Estimated by a model fitted to DFT

ML-r2SCAN+rVV10 gives hexagonal HfB2(10-11) covered by tetragonal Ni3P(101) a work of separation of 3.94 J m-2.
ML-r2SCAN+rVV10 gives trigonal MgO2H2(0001) covered by cubic K2PtCl6(111) a work of separation of 0.36 J m-2.